Output of a DFT surrogate for real and hypothetical materials.

β-Ga0.75Al1.25O3–β-In0.5Al0.5GaO3 heterointerface, (010) orientation, at the in-plane lattice constant of β-Al0.5Ga1.5O3 by an ML model of a dielectric-dependent hybrid + spin-orbit coupling (remark: this method failed a lab check) → CBM of the second layer relative to the first layer -1.51 eV